Values estimated by a neural network for real and hypothetical materials

K7NbP4 [Pmn21], at 300 K
functional: ML-r2SCAN+rVV10
isotopically pure κph: 0.67 W m-1 K-1

F1 Li4 N1 [I4₁/a], temp. 300 K
functional: ML-DFT-r2SCAN
isotopically pure κph: 4.4 W m-1 K-1

CuNa3P2Te2 [Fmm2], temperature: 300
functional: ML-DFT-r2SCAN
Tr(κL)/3 of the isotopically pure material at 300 K (BTE, r2SCAN functional): 0.63 W m-1 K-1

Cd1 Fe1 S2 [P-4m2], temp. 300 K
functional: ML-r2SCAN+rVV10
isotopically pure κph: 11.4 W m-1 K-1

SrPbGeO4 [P212121], at 300 K
functional: ML-DFT-r2SCAN
isotopically pure κph: 1.48 W m-1 K-1

Ba3 N6 Si2 Sn1 [Imm2], temp. 300 K
functional: ML-DFT-r2SCAN
isotopically pure κph: 3.8 W m-1 K-1

H4 Rh1 S8 Sm3 [P-1], temperature: 300
functional: ML-r2SCAN+rVV10
Tr(κL)/3 of the isotopically pure material at 300 K (BTE, r2SCAN functional): 2.24 W m-1 K-1

Ba2 P2 Zn1 [C2/m], temp. 300 K
functional: ML-r2SCAN+rVV10
isotopically pure κph: 1.92 W m-1 K-1